ML-r2SCAN+rVV10 predicts that K3NbOS3Re (space group P-1) has a hole mass of 3.9 m_e.

ML-r2SCAN+rVV10 gives Sr3PbCl8 (space group I4/mmm) a hole mass of 1.79 m_e.

ML-r2SCAN+rVV10 predicts that Mg2SrO2F2 (space group C2/m) has a hole mass of 2.83 m_e.

ML-r2SCAN+rVV10 predicts that Mg4SbPb3I3Br8 (space group P1) has a hole mass of 0.80 m_e.

ML-r2SCAN meta-GGA gives Rb5Nb3OF18 (space group I4cm) a hole mass of 36 m_e.

ML-r2SCAN+U gives SrMg2CdF8 (space group Cmmm) a hole mass of 5.4 m_e.

ML-r2SCAN+U predicts that Ag2CuMnO4 (space group C2/m) has a hole mass of 1.98 m_e.

ML-r2SCAN meta-GGA predicts that Ag3SiF9 (space group Cc) has a hole mass of 13.9 m_e.